# Neural-network predictions for real and hypothetical materials (not calculations)

InP/MgS<sub>0.4375</sub>Se<sub>0.1875</sub>Te<sub>0.375</sub> heterojunction (substrate: InP(110)) | ML-HSE06+SOC | predicted bandgap of the second layer: 2.8 eV
Zn<sub>x</sub>Mg<sub>1−x</sub>S (x = 0.25)/Si<sub>1−x</sub>Ge<sub>x</sub> (x = 0.4375) heterojunction (substrate: GaAs(001)) | ML-HSE06+SOC | predicted bandgap of the second layer: 0.9 eV
InAs<sub>1−x</sub>P<sub>x</sub> (x = 0.625)/In<sub>0.5</sub>Al<sub>0.25</sub>Ga<sub>0.25</sub>As heterojunction (substrate: In<sub>0.25</sub>Al<sub>0.75</sub>As(001)) | ML-HSE06+SOC | predicted bandgap of the second layer: 1.1 eV
In<sub>x</sub>Al<sub>1−x</sub>P (x = 0.5)/CdS<sub>1−x</sub>Se<sub>x</sub> (x = 0.4375) heterojunction (substrate: GaAs(001)) | ML-HSE06+SOC | predicted bandgap of the second layer: 1.6 eV
CdTe/CdSe0.0625Te0.9375 on Cd0.5625Mg0.4375Te(001) | ML-HSE06+SOC | predicted bandgap of the second layer: 1.2 eV
In0.5625Ga0.4375As0.8125Sb0.1875/Al0.125Ga0.875As0.625Sb0.375 on InP(001) | ML-HSE06+SOC | predicted bandgap of the second layer: 0.8 eV
GaAs/In<sub>x</sub>Al<sub>1−x</sub>As (x = 0.5) heterojunction (substrate: GaAs(001)) | ML-HSE06+SOC | predicted bandgap of the second layer: 1.5 eV
In<sub>x</sub>Al<sub>1−x</sub>As (x = 0.1875)/Hg<sub>0.25</sub>Cd<sub>0.75</sub>S<sub>0.4375</sub>Se<sub>0.5625</sub> heterojunction (substrate: InP(110)) | ML-HSE06+SOC | predicted bandgap of the second layer: 1.1 eV
Si0.5625Ge0.4375/Si0.625Ge0.375 on Si(001) | ML-HSE06+SOC | predicted bandgap of the second layer: 0.8 eV
In0.125Al0.8125Ga0.0625N/Al0.875Ga0.125N on GaN(0001) | ML-HSE06+SOC | predicted bandgap of the second layer: 4.7 eV
Hg<sub>0.375</sub>Cd<sub>0.625</sub>Se<sub>0.625</sub>Te<sub>0.375</sub>/Hg<sub>0.5</sub>Cd<sub>0.5</sub>Se<sub>0.625</sub>Te<sub>0.375</sub> heterojunction (substrate: Zn<sub>0.625</sub>Cd<sub>0.375</sub>Te(001)) | ML-HSE06+SOC | predicted bandgap of the second layer: 0.32 eV
Al0.9375Ga0.0625P/Al0.5625Ga0.4375As on GaAs(001) | ML-HSE06+SOC | predicted bandgap of the second layer: 2.0 eV
AlAs0.1875P0.8125/Al0.25Ga0.75As on InP(001) | ML-HSE06+SOC | predicted bandgap of the second layer: 1.0 eV
In0.1875Al0.3125Ga0.5P/In0.25Ga0.75As on GaAs(001) | ML-HSE06+SOC | predicted bandgap of the second layer: 1.0 eV
Si<sub>1−x</sub>Ge<sub>x</sub> (x = 0.78125)/Si<sub>1−x</sub>Ge<sub>x</sub> (x = 0.46875) heterojunction (substrate: Si<sub>0.6875</sub>Ge<sub>0.3125</sub>(001)) | ML-HSE06+SOC | predicted bandgap of the second layer: 0.9 eV
In<sub>0.75</sub>Ga<sub>0.25</sub>As<sub>0.5</sub>P<sub>0.5</sub>/In<sub>0.25</sub>Al<sub>0.5625</sub>Ga<sub>0.1875</sub>As heterojunction (substrate: InP(001)) | ML-HSE06+SOC | predicted bandgap of the second layer: 1.5 eV
Si/Si0.21875Ge0.78125 on GaAs(110) | ML-HSE06+SOC | predicted bandgap of the second layer: 0.9 eV
Mg<sub>0.375</sub>Cd<sub>0.125</sub>Zn<sub>0.5</sub>O/Al<sub>x</sub>Ga<sub>1−x</sub>N (x = 0.3125) heterojunction (substrate: Al<sub>0.1875</sub>Ga<sub>0.8125</sub>N(0001)) | ML-HSE06+SOC | predicted bandgap of the second layer: 3.7 eV
In<sub>x</sub>Ga<sub>1−x</sub>As (x = 0.5)/GaAs<sub>1−x</sub>Sb<sub>x</sub> (x = 0.0625) heterojunction (substrate: In<sub>0.875</sub>Al<sub>0.125</sub>As(001)) | ML-HSE06+SOC | predicted bandgap of the second layer: 0.33 eV
In0.125Ga0.875As/In0.3125Al0.6875As on InP(001) | ML-HSE06+SOC | predicted bandgap of the second layer: 1.7 eV
Hg0.5Cd0.5Te/Hg0.5Mg0.5Te on CdTe(001) | ML-HSE06+SOC | predicted bandgap of the second layer: 1.2 eV
In<sub>0.5</sub>Al<sub>0.1875</sub>Ga<sub>0.3125</sub>As/InAs heterojunction (substrate: InP(001)) | ML-HSE06+SOC | predicted bandgap of the second layer: 0.33 eV
In<sub>x</sub>Ga<sub>1−x</sub>Sb (x = 0.1875)/AlAs<sub>1−x</sub>Sb<sub>x</sub> (x = 0.6875) heterojunction (substrate: InAs(110)) | ML-HSE06+SOC | predicted bandgap of the second layer: 1.5 eV
GaN/In<sub>x</sub>Ga<sub>1−x</sub>N (x = 0.1875) heterojunction (substrate: AlN(10−10)) | ML-HSE06+SOC | predicted bandgap of the second layer: 2.5 eV
In<sub>0.0625</sub>Al<sub>0.625</sub>Ga<sub>0.3125</sub>N/In<sub>x</sub>Al<sub>1−x</sub>N (x = 0.25) heterojunction (substrate: ZnO(0001)) | ML-HSE06+SOC | predicted bandgap of the second layer: 3.5 eV
Si<sub>0.875</sub>Ge<sub>0.0625</sub>Sn<sub>0.0625</sub>/Si<sub>1−x</sub>Ge<sub>x</sub> (x = 0.65625) heterojunction (substrate: Si<sub>0.75</sub>Ge<sub>0.25</sub>(110)) | ML-HSE06+SOC | predicted bandgap of the second layer: 0.7 eV
In0.125Ga0.875As0.625Sb0.375/CdS on GaAs(110) | ML-HSE06+SOC | predicted bandgap of the second layer: 2.0 eV
Si0.84375Ge0.0625Sn0.09375/Si0.25Ge0.75 on Si0.5Ge0.5(001) | ML-HSE06+SOC | predicted bandgap of the second layer: 0.9 eV
Zn<sub>0.0625</sub>Cd<sub>0.9375</sub>S<sub>0.0625</sub>Te<sub>0.9375</sub>/Hg<sub>x</sub>Mg<sub>1−x</sub>Te (x = 0.5625) heterojunction (substrate: CdTe(110)) | ML-HSE06+SOC | predicted bandgap of the second layer: 1.0 eV
GaN/Mg<sub>x</sub>Zn<sub>1−x</sub>O (x = 0.375) heterojunction (substrate: In<sub>0.25</sub>Ga<sub>0.75</sub>N(10−10)) | ML-HSE06+SOC | predicted bandgap of the second layer: 3.3 eV
Al<sub>x</sub>Ga<sub>1−x</sub>Sb (x = 0.875)/Al<sub>x</sub>Ga<sub>1−x</sub>Sb (x = 0.3125) heterojunction (substrate: ZnTe(001)) | ML-HSE06+SOC | predicted bandgap of the second layer: 1.0 eV
Al0.1875Ga0.8125N/In0.125Al0.125Ga0.75N on AlN(0001) | ML-HSE06+SOC | predicted bandgap of the second layer: 2.8 eV